Estimates for ideal, clean interfaces

We ran ML-predicted r²SCAN+rVV10 on Pt3Ge2(001) [Pnma] on top of YSi(010) [Cmcm] and found that its work of separation is 2.43 J/m².